Calculated results with some random noise added

Crystal & Space group & Case & Method & Remark & Result \\
\hline
diamond-cubic germanium & Fd-3m, cubic & P–Ga defect pair (PGe–GaGe) & approximate HSE06 hybrid DFT & - & binding energy for neutral defects (isolated defects minus complex) 1.33 eV \\
corundum (aluminum oxide) & - & vacancy–Ge defect pair (VO–GeAl) & approximate HSE06 hybrid DFT & Ge_Al–v_O can rearrange into a lower defect & binding energy for Ge_Al^{•} + Vac_O^{••} → (Ge_Al–Vac_O)^{•••} (isolated defects minus complex) -0.59 eV \\
rhombohedral LaAlO3 & R-3c & Si on Al's site next to interstitial H & approximate HSE06 hybrid DFT & Si_Al–H_i(+2) is lower with its parts further apart & binding energy for Si_Al^{•} + H_i^{•} → (Si_Al–H_i)^{••} (isolated defects minus complex) -0.18 eV \\
wurtzite aluminum nitride & - & Si–B defect pair (SiAl–BAl) & approximate HSE06 hybrid DFT & - & binding energy for B_Al^{×} + Si_Al^{•} + e⁻ → (B_Al–Si_Al)^{×} (isolated defects minus complex) 1.1 eV \\
carbon & Fd-3m, cubic & Be–Al defect pair (BeC–AlC) & approximate HSE06 hybrid DFT & - & binding energy for Al_C^{×} + Be_C^{×} → (Al_C–Be_C)^{×} (isolated defects minus complex) 5.34 eV \\
rutile germania & P4_2/mnm, tetragonal & H–Sb defect pair (H_i–Sb_Ge) & approximate HSE06 hybrid DFT & - & binding energy for Sb_Ge^{•} + H_i^{•} → (Sb_Ge–H_i)^{••} (isolated defects minus complex) -0.52 eV \\
α-quartz silicon dioxide & - & S–S defect pair (SO–SO) & approximate HSE06 hybrid DFT & - & binding energy for S_O^{×} + S_O^{×} → (S_O–S_O)^{×} (isolated defects minus complex) -0.04 eV \\
zinc blende boron nitride & - & vacancy–O defect pair (VN–ON) & approximate HSE06 hybrid DFT & O_N–v_N can rearrange into a lower defect; v_N can rearrange into a lower defect & binding energy for O_N^{•} + Vac_N^{•} → (O_N–Vac_N)^{••} (isolated defects minus complex) -0.6 eV \\
magnesia & Fm-3m, cubic & N–F defect pair (NO–FO) & approximate HSE06 hybrid DFT & - & binding energy for F_O^{•} + N_O^{•} → (F_O–N_O)^{••} (isolated defects minus complex) -0.05 eV \\
β-silicon nitride & - & B–B defect pair (BSi–BSi) & approximate HSE06 hybrid DFT & the host may rearrange around B_Si–B_Si(0) & binding energy for neutral defects (isolated defects minus complex) 0.89 eV \\
HfZrO4 & Pc & C on O's site next to Y on Hf's site, an ordered alloy & approximate HSE06 hybrid DFT & - & binding energy for C_O^{••} + Y_Hf′ → (C_O–Y_Hf)^{•} (isolated defects minus complex) 0.29 eV \\
cubic Y2O3 & Ia-3 & F on O's site next to a vacancy of Y & approximate HSE06 hybrid DFT & - & binding energy for EF = Ev + Eg/2 (isolated defects minus complex) 1.73 eV \\